Estimates from a network trained on simulations for real and hypothetical materials (not first-principles results):

According to an ML model of a dielectric-dependent hybrid + spin-orbit coupling, the β-AlIn0.25Ga0.75O3–β-Al1.25In0.5Ga0.25O3 heterointerface (substrate: β-Al0.25Ga1.75O3(010)) (remark: this method failed a lab check) has a ΔEv (β-AlIn0.25Ga0.75O3 relative to β-Al1.25In0.5Ga0.25O3) of 0.06 eV.
According to an ML model of a dielectric-dependent hybrid + spin-orbit coupling, Ba0.5Pb0.5TiO3/SrHfO3 on AgNbO3(001) (remark: this method failed a lab check) has a ΔEv (Ba0.5Pb0.5TiO3 relative to SrHfO3) of 1.34 eV.
According to an ML model of a dielectric-dependent hybrid + spin-orbit coupling, the KTaO3–La0.5Y0.5Al0.5Lu0.5O3 heterointerface (substrate: GdScO3(001)) (remark: this method failed a lab check) has a ΔEv (KTaO3 relative to La0.5Y0.5Al0.5Lu0.5O3) of -0.29 eV.
At the ML model of a dielectric-dependent hybrid + spin-orbit coupling level, the β-Al0.5In0.5GaO3–β-Al1.25In0.5Ga0.25O3 heterointerface (substrate: β-Ga2O3(001)) (remark: this method failed a lab check) shows a ΔEv (β-Al0.5In0.5GaO3 relative to β-Al1.25In0.5Ga0.25O3) of 0.34 eV.
According to an ML model of a dielectric-dependent hybrid + spin-orbit coupling, the KTa0.25Sb0.75O3–NaSbO3 heterointerface (substrate: SrTiO3(001)) (remark: this method failed a lab check) has a ΔEv (KTa0.25Sb0.75O3 relative to NaSbO3) of 0.18 eV.
At the ML model of a dielectric-dependent hybrid + spin-orbit coupling level, the NaTaO3–SrHfO3 heterointerface (substrate: NaTa0.25Nb0.75O3(001)) (remark: this method failed a lab check) shows a ΔEv (NaTaO3 relative to SrHfO3) of -0.01 eV.
According to an ML model of a dielectric-dependent hybrid + spin-orbit coupling, the BiScO3–KTa0.25Nb0.75O3 heterointerface (substrate: KSbO3(001)) (remark: this method failed a lab check) has a ΔEv (BiScO3 relative to KTa0.25Nb0.75O3) of 0.81 eV.
At the ML model of a dielectric-dependent hybrid + spin-orbit coupling level, Sr0.5Ca0.5ZrO3/SrZrO3 on NaTaO3(001) (remark: this method failed a lab check) shows a ΔEv (Sr0.5Ca0.5ZrO3 relative to SrZrO3) of 0.01 eV.